Estimated by a model fitted to DFT

According to estimated r2SCAN+rVV10, a 4H-CdBr2(0001)/cubic Ge(110) stack has a work of separation W_sep of 0.21 J/m^2.
According to estimated r2SCAN+rVV10, Fm-3m Al(111) on Pnnm CaCl2(110) (remark: this method failed a lab check: work of separation) has a work of separation W_sep of 0.24 J/m^2.
At the estimated r2SCAN+rVV10 level, a cubic Nb3Pt(100)/B1 KF(100) stack (remark: this method failed a lab check: work of separation) shows a work of separation W_sep of 0.93 J/m^2.
At the estimated r2SCAN+rVV10 level, a TaN(11-20) [P-6m2]/trigonal BaMg2Bi2(0001) stack (remark: this method failed a lab check: work of separation) shows a work of separation W_sep of 2.21 J/m^2.